A fitted model's guesses for materials that may not exist (not simulated directly)

Task: estimate the ML model of a learned potential result for amorphous Si55Mg38Sc7 oxide.
Answer: density 2.6 g/cm³

Task: estimate the ML model of a learned potential result for As-Te-Sb glass (39 at.% Te and 11 at.% Sb, balance As).
Answer: density 5.4 g/cm³

Q: What does an ML model of a learned potential give for silicon magnesium titanium oxide glass (Mg/(Si+Mg+Ti) = 0.45, Ti/(Si+Mg+Ti) = 0.07)?
A: The density is 2.6 g/cm³.

Task: estimate the ML model of a learned potential result for Si-Te-As glass (27 at.% Te and 24 at.% As, balance Si).
Answer: density 4.1 g/cm³

Q: What does an ML model of a learned potential give for Se-Ge-Te glass (28 at.% Ge and 13 at.% Te, balance Se)?
A: The density is 4.2 g/cm³.

Q: What does an ML model of a learned potential give for S-Si-Ge glass (21 at.% Si and 10 at.% Ge, balance S)?
A: The density is 1.8 g/cm³.

Q: What does an ML model of a learned potential give for silicon aluminum magnesium scandium oxide glass (Al/(Si+Al+Mg+Sc) = 0.27, Mg/(Si+Al+Mg+Sc) = 0.11, Sc/(Si+Al+Mg+Sc) = 0.06)?
A: The density is 2.5 g/cm³.

Q: What does an ML model of a learned potential give for amorphous Si51Y35Mg14 oxide?
A: The density is 3.5 g/cm³.

Task: estimate the ML model of a learned potential result for amorphous Sb89Mg11 oxynitride with 16% N.
Answer: density 4.9 g/cm³

Task: estimate the ML model of a learned potential result for silicon lanthanum magnesium oxide glass (La/(Si+La+Mg) = 0.33, Mg/(Si+La+Mg) = 0.29).
Answer: density 4.2 g/cm³

Task: estimate the ML model of a learned potential result for silicon magnesium oxide glass (Si0.84Mg0.16O1.84).
Answer: density 2.3 g/cm³

Task: estimate the ML model of a learned potential result for Te-Se-Sb glass (14 at.% Se and 12 at.% Sb, balance Te).
Answer: density 5.8 g/cm³

Q: What does an ML model of a learned potential give for Se-As-Sb glass (24 at.% As and 20 at.% Sb, balance Se)?
A: The density is 4.7 g/cm³.

Task: estimate the ML model of a learned potential result for amorphous Si91La9 oxynitride with 20% N.
Answer: density 2.8 g/cm³

Q: What does an ML model of a learned potential give for amorphous Y39Si32Al29 oxide?
A: The density is 3.7 g/cm³.

Q: What does an ML model of a learned potential give for amorphous As56Mg44 oxynitride with 33% N?
A: The density is 3.8 g/cm³.